Estimated by a model fitted to DFT

crystal & theory & remark & work of separation [J/m²] \\
\hline
rubidium bromide (100) with an indium monotelluride (100) overlayer & ML-r2SCAN+rVV10 & this method failed a lab check: work of separation & 0.23 \\
AgLaOS (001) with a cadmium tin arsenide (100) overlayer & ML-r2SCAN+rVV10 & - & 0.83 \\
interface between CuAu (101) and potassium chloride (110) (rock salt type) & ML-r2SCAN+rVV10 & this method failed a lab check: a work of adhesion's change between two substrates & 0.49 \\
Cmce CoGe2(111) on I4/mmm Pt2Si(112) & ML-r2SCAN+rVV10 & - & 2.55 \\
NdPt2 (100) with a HoTl (100) overlayer & ML-r2SCAN+rVV10 & - & 3.64 \\
YPt2 (110) with a LaRh (010) overlayer & ML-r2SCAN+rVV10 & - & 2.67 \\
Hf(0001) on OsB2(210) (ruthenium diboride structure) & ML-r2SCAN+rVV10 & this method has passed no lab check, and failed one on pairs that react & 5.01 \\
rhombohedral alumina (01-12) with a Ba4Sb2O (101) overlayer & ML-r2SCAN+rVV10 & - & 1.15 \\
Fm-3m Na2S(111) on C2/m BaBiO3(001) & ML-r2SCAN+rVV10 & - & 0.72 \\
Pnma CaTiO3(010) on Pnma BaCO3(101) & ML-r2SCAN+rVV10 & - & 0.95 \\
F-43m ScPtSb(100) on Fm-3m NaCl(100) & ML-r2SCAN+rVV10 & - & 0.36 \\
sodium magnesium fluoride (101) with a lutetium monosulfide (100) overlayer & ML-r2SCAN+rVV10 & this method failed a lab check: work of separation & 1.22 \\
platinum silicide (101) with a titanium monoxide (001) overlayer & ML-r2SCAN+rVV10 & - & 2.46 \\
Pm-3m TbZn(100) on Cmce KO(110) & ML-r2SCAN+rVV10 & this method failed a lab check: work of separation & 2.75 \\
indium (110) with a diplatinum silicide (112) overlayer & ML-r2SCAN+rVV10 & - & 2.32 \\
scandium monotelluride (10-10) with a Ta2AlC (0001) overlayer & ML-r2SCAN+rVV10 & - & 1.67 \\
molybdenum digermanide (001) with an indium (001) overlayer & ML-r2SCAN+rVV10 & - & 2.5 \\
tungsten diphosphide (021) with a niobium monoboride (001) overlayer & ML-r2SCAN+rVV10 & - & 3.11 \\
mercuric fluoride (100) with a ZrRh3 (111) overlayer & ML-r2SCAN+rVV10 & this method failed a lab check: work of separation & 3.13 \\
Pt2Ge (10-10) with a Ta4N5 (001) overlayer & ML-r2SCAN+rVV10 & - & 2.45 \\
copper gallium sulfide (110) with a dinickel germanide (001) overlayer & ML-r2SCAN+rVV10 & this method failed a lab check: work of separation & 2.13 \\
silica (110) (I-42d) with a Sc3InN (100) overlayer & ML-r2SCAN+rVV10 & this method failed a lab check: work of separation & 2.41 \\
P63/mmc Be(10-11) on Pm-3m NiAl(111) & ML-r2SCAN+rVV10 & - & 3.71 \\
Fd-3m YPt2(100) on Pm-3m ScRh3(100) & ML-r2SCAN+rVV10 & - & 3.91 \\
holmium monosulfide (100) with a beryllium (10-10) overlayer & ML-r2SCAN+rVV10 & - & 1.59 \\
silver bromide (100) with a scandium nitride (100) overlayer & ML-r2SCAN+rVV10 & - & 0.64 \\
cobalt(II) fluoride (101) with a monoclinic molybdenum dioxide (010) overlayer & ML-r2SCAN+rVV10 & this method failed a lab check: work of separation & 1.9 \\
yttrium diboride (10-11) with a VIr3 (111) overlayer & ML-r2SCAN+rVV10 & - & 4.06 \\
tungsten disilicide (101) with a Pt5Se4 (001) overlayer & ML-r2SCAN+rVV10 & - & 1.66 \\
Pd3S (001) with a Ta3S2 (010) overlayer & ML-r2SCAN+rVV10 & - & 1.45 \\
neodymium niobate (22-1) with a silver thiophosphate (010) overlayer & ML-r2SCAN+rVV10 & - & 0.77 \\
InGaN2 (010) [wurtzite (10-10)] with a vanadium nitride (100) overlayer & ML-r2SCAN+rVV10 & this method failed a lab check: work of separation & 1.77 \\